1. monoclinic CuGaS<sub>2</sub> (1 0 0) [#4], from the bulk band edges: ML-hybrid DFT (HSE06) VBM depth below vacuum 5.95 eV
2. h-FeO<sub>3</sub>Y (10-10) [#185], from the bulk band edges: ML-hybrid DFT (HSE06) VBM depth below vacuum 5.85 eV
3. Sr2SnS4 [P21/c], (001) surface, from the bulk band edges: ML-hybrid DFT (HSE06) VBM depth below vacuum 5.14 eV
4. trigonal Ag<sub>2</sub>MgO<sub>8</sub>RaV<sub>2</sub> (0001) [#147], from the bulk band edges: ML-DFT (r2SCAN) VBM depth below vacuum 5.42 eV
5. monoclinic Ba<sub>4</sub>C<sub>4</sub>I<sub>2</sub>MgN<sub>8</sub> (0 0 1) [#14], from the bulk band edges: ML-hybrid DFT (HSE06) VBM depth below vacuum 5.51 eV
6. monoclinic AlCsHK<sub>2</sub>S<sub>6</sub> (0 1 0) [#9], from the bulk band edges: ML-hybrid DFT (HSE06) VBM depth below vacuum 4.76 eV
7. orthorhombic O<sub>2</sub>Sn (0 2 1) [#60], from the bulk band edges: ML-DFT (r2SCAN) VBM depth below vacuum 8.16 eV
8. Cs2LiAsO4 [Cmc21], (010) surface, from the bulk band edges: ML-DFT (r2SCAN) VBM depth below vacuum 4.28 eV
9. orthorhombic As<sub>2</sub>GaSc (0 1 0) [#36], from the bulk band edges: ML-r2SCAN+rVV10 VBM depth below vacuum 5.04 eV
10. triclinic BiLi<sub>2</sub>S<sub>3</sub> (1 0 4) [#2], from the bulk band edges: ML-r2SCAN+rVV10 VBM depth below vacuum 5.60 eV
11. orthorhombic AgCl<sub>3</sub>Cs<sub>2</sub> (1 0 1) [#62], from the bulk band edges: ML-hybrid DFT (HSE06) VBM depth below vacuum 6.02 eV
12. PdLaF5 [P-1], (010) surface, from the bulk band edges: ML-DFT (r2SCAN) VBM depth below vacuum 6.87 eV
13. Ca2YAg5S6 [C2/m], (31-1) surface, from the bulk band edges: ML-DFT (r2SCAN) VBM depth below vacuum 5.10 eV
14. Na3Cu2GaO6 [C2/m], (20-1) surface, from the bulk band edges: ML-hybrid DFT (HSE06) VBM depth below vacuum 6.02 eV
15. hexagonal Na<sub>6</sub>NiSe<sub>4</sub> (10-10) [#186], from the bulk band edges: ML-hybrid DFT (HSE06) VBM depth below vacuum 3.92 eV
16. cubic double perovskite Ba2ZnUO6, (1 1 1) facet, from the bulk band edges: ML-hybrid DFT (HSE06) VBM depth below vacuum 5.35 eV